Rough figures, taken from calculations and perturbed at random.

Evaluating the segregation energy E_seg from the Si₀.₅Ge₀.₅ interior for magnesium replacing germanium or silicon at the interface of Si₀.₅Ge₀.₅ grown on (001)-oriented germanium (impurity sheet density 1.55×10¹⁴ cm⁻²) (remark: the alloy is an ordered stand-in) with approximate HSE06 gives -0.4 eV.
When Ni alloyed with Mo (T = 400 K) is treated with approximate r2SCAN, the free energy of solute segregation to grain boundaries is -0.3 eV.
Based on approximate r2SCAN, the activation barrier for 3D migration (upper bound) for S migration by the vacancy mechanism in SiO2 (P3221, α-quartz, on O's site, paired with a vacancy of O, charge 0) (remark: At the highest saddle the closed shell isn't the lowest electronic state) is estimated at 5.41 eV.
Q: What is the approximate r2SCAN (0/-1) charge transition level above the VBM for the (N_O + Mg_Si) complex in quartz (silicon dioxide) (P3₂21) (remark: Mg_Si–N_O can rearrange into a lower defect)? A: 2.62 eV.
According to approximate PBE0, the pairing energy (> 0 is attractive) for F_O• + F_O• → (F_O–F_O)•• for the (F_O + F_O) complex in HfSiO₄ (hafnium orthosilicate) (I4₁/amd) equals about -0.27 eV.
Method: approximate r2SCAN; property: pairing energy (> 0 is attractive) for Al_Zr′ + Ga_Hf′′′ → (Al_Zr–Ga_Hf)′′′′; structure: the (Ga_Hf + Al_Zr) complex in HfZrO₄ (HZO) (Pc, ordered arrangement of the alloy atoms) (remark: some electrons of Al_Zr–Ga_Hf(-4) may be the host's own; the host may rearrange around Al_Zr–Ga_Hf(-4); some electrons of Ga_Hf(-3) may be the host's own; the host may rearrange around Ga_Hf(-3)); value: about -0.24 eV.
At the approximate r2SCAN+rVV10 with HSE06 band edges level, the conduction-band offset (K₂S minus MgO) for B1 MgO(100) covered by antifluorite K₂S(110) is about -2.19 eV.
Within approximate PBE0, the (+2/+1) charge transition level above the VBM for C on B's site next to O on N's site in BN (F-43m) comes to about 1.45 eV.
For reference, the approximate r2SCAN (VASP, relaxed) segregation energy ΔE_seg vs. bulk for a-Ti₀.₃₃Si₀.₆₇/Si (contact sample 1, dopant: Se_Si, plane 2, site 2, NN: 4 Si) is -1.83 eV.
The approximate HSE06 migration energy (Em) for three-dimensional transport for copper hopping between interstitial positions in zinc-blende gallium antimonide (F4̄3m, q=+1) is about 0.3 eV.
The approximate PBE0 functional places the (+3/+1) charge transition level above the VBM for Cl on O's site next to a vacancy of O in wurtzite ZnO (P63mc) at about 2.11 eV.
In this work, the mean segregation energy ΔE_seg per point defect for a (101̄5) GB in Ru with S inserted in interstice 2 at the approximate r2SCAN level is -1.90 eV.
Note on ZnSe/Hg0.4375Zn0.5625S0.8125Te0.1875 on GaAs(001): valence-band offset (ZnSe minus Hg₀.₄₃₇₅Zn₀.₅₆₂₅S₀.₈₁₂₅Te₀.₁₈₇₅) with approximate HSE06 + SOC is -0.2 eV.
If you need the metastable (-3/-4) charge transition level below the CBM for the (W_Hf + La_Hf) complex in HfZrO₄ (HZO) (Pc, ordered arrangement of the alloy atoms) (remark: some electrons of La_Hf–W_Hf(-4) may be the host's own), approximate HSE06 gives about 0.10 eV.
For the valence-band offset (GaSb minus Al₀.₈₁₂₅Ga₀.₁₈₇₅As₀.₂₅Sb₀.₇₅) for a GaSb/Al₀.₈₁₂₅Ga₀.₁₈₇₅As₀.₂₅Sb₀.₇₅ heterostructure on a (110) InAs substrate, the approximate HSE06 + SOC value is 0.53 eV.
For the (V_Si + Sb_Si) complex in zinc-blende SiGe (F4̄3m, ordered arrangement of the alloy atoms) (remark: Sb_Si–v_Si(0) can rearrange into a lower defect; Sb_Si–v_Si can rearrange into a lower defect), approximate HSE06 gives the pairing energy (> 0 is attractive) for neutral pair from neutral constituents as 1.15 eV.
